Estimated by a model fitted to DFT

NiSi(001) on top of YMg(100) was studied in surrogate r2SCAN+rVV10, where its work of separation equals 3.37 J m-2. Within surrogate r2SCAN+rVV10, MgPd(100) on top of Rh(110) is found to have a work of separation of 3.43 J m-2. ZnSe(110) on top of TiS3(10-1) was studied in surrogate r2SCAN+rVV10, where its work of separation equals 0.27 J m-2. Within surrogate r2SCAN+rVV10, P21/m Nb2Se3(10-1) on I4/mmm MoSi2(001) is found to have a work of separation of 0.91 J m-2. HfN(100) on top of CuTe(001) was studied in surrogate r2SCAN+rVV10, where its work of separation equals 1.43 J m-2. Pm-3m LaZn(111) on P6/mmm MgB2(10-11) was studied in surrogate r2SCAN+rVV10, where its work of separation equals 2.56 J m-2. Within surrogate r2SCAN+rVV10, NbPd3(112) on top of K2SO4(100) (remark: this method failed a lab check: work of separation) is found to have a work of separation of 0.37 J m-2. Within surrogate r2SCAN+rVV10, an Al3Sc(111) coating on Ta-ended TaB2(0001) (remark: this method has passed no lab check, and failed one on pairs that react) is found to have a work of separation of 3.98 J m-2.